Estimates only: a machine-learned model predicted what each named method would give, and no value below is a calculation or measurement. Some random noise has been added.

Within ML-predicted HSE06, the pair binding energy (neutral charge states, negative if unbound) for substitutional Pt on the Si site in the first coordination shell of an interstitial Sc atom in Si (Fd-3m) comes to about 1.7 eV.
With the ML-predicted HSE06 functional, the interstitial trapping energy for Cl at an interstitial site trapped by the dopant-decorated vacancy Be2V in germanium (remark: all defects neutral) works out to 4.44 eV.
The entry for an extra Zr atom between lattice sites added to a cluster of two Te substituted next to a vacancy in germanium (remark: all defects neutral) records the ML-predicted HSE06 interstitial-to-cluster binding energy as 1.6 eV.
As for the As2V cluster in germanium with the Ru interstitial attached (remark: all defects neutral), the incremental interstitial binding energy with ML-predicted HSE06 comes out at 2.9 eV.
Checked the ML-predicted HSE06 attachment energy (one extra neutral interstitial joining a neutral cluster, positive if bound) for the complex formed when an extra Mn atom between lattice sites joins the dopant-decorated vacancy Zn3V in silicon and got 2.53 eV.
Q: What is the ML-predicted HSE06 pair dissociation energy (energy needed to split the neutral pair into isolated neutral defects) for a complex of an interstitial Pt atom and Zr substituting for Si at nearest-neighbour separation in SiGe, ordered as zinc blende (the real alloy is random)? A: 2.12 eV.
If you need the neutral binding energy (referenced to the two isolated neutral defects, positive if pairing is favoured) for SiGe with substitutional S on the Si site sitting right next to the F_Si substitutional defect, ML-predicted HSE06 gives 1.3 eV.
Note on an extra Ti atom between lattice sites bound to the vacancy-dopant cluster In2V in Ge (remark: all defects neutral): incremental interstitial binding energy with ML-predicted HSE06 is about 2.2 eV.
Density functional theory with ML-predicted HSE06 puts the binding energy for the nearest-neighbour pair of one N atom in an interstitial position and interstitial Zr in germanium (remark: all defects neutral) at 2.55 eV.
Result for Ta at an interstitial site attached to a monovacancy with three Sn substituted in its first shell in Ge (Fd-3m) (remark: all defects neutral), ML-predicted HSE06 level, stepwise interstitial binding energy: about 2.4 eV.
Question: For the W interstitial trapped by the dopant-decorated vacancy Sb3V in Ge (Fd-3m), what is the interstitial binding energy (relative to the existing neutral cluster and a distant neutral interstitial, positive if bound) in ML-predicted HSE06? Answer: 1.7 eV.
We consider the Cu_i defect directly beside interstitial Sc in SiGe, ordered as zinc blende (the real alloy is random), for which the ML-predicted HSE06 pair binding energy (energy of the isolated neutral defects minus that of the neutral pair) is 0.7 eV.
